Rough figures, taken from calculations and perturbed at random.

Density functional theory with approximate r²SCAN puts the E(2+/0) - E_VBM for the H interstitial adjacent to the H interstitial in A-lanthanum(III) oxide at 2.5 eV.
Method: approximate HSE06; property: E(1+/0) - E_VBM; structure: La replacing Hf adjacent to Si replacing Hf in ordered Hf0.5Zr0.5O2 (Pc, compositionally ordered alloy) (remark: the host may rearrange around La_Hf–Si_Hf(+1)); value: 0.43 eV.
Within approximate HSE06, the E(2+/0) - E_VBM for Si on Hf's site next to interstitial O in HfZrO4 (Pc, an ordered alloy) comes to 1.5 eV.
The E(0/1-) - E_VBM for Mg replacing Al adjacent to Zn replacing Al in alpha-aluminium oxide, according to approximate r²SCAN, is 0.6 eV.
Within approximate PBE0, the E(2+/1-) - E_VBM for Al replacing Si adjacent to N replacing O in hafnon (hafnium orthosilicate) (remark: the host may rearrange around Al_Si–N_O(+2)) comes to about 2.35 eV.
The approximate r²SCAN data give the E(0/2-) - E_VBM for F replacing O adjacent to Y replacing Hf in hafnium orthosilicate (HfSiO4) (I4_1/amd) (remark: the host may rearrange around F_O–Y_Hf(-2)) as about 5.79 eV.
The E(2-/4-) - E_VBM that approximate HSE06 assigns to Mg on Si's site next to interstitial O in β-Si3N4 (P63/m) (remark: the host may rearrange around Mg_Si–O_i(-4); Mg_Si–O_i(-4) may not be converged; Mg_Si–O_i can rearrange into a lower defect) is about 3.7 eV.
At the approximate PBE0 level, the E(2+/1+) - E_VBM for F replacing O adjacent to N replacing O in beta-gallia is about 1.6 eV.
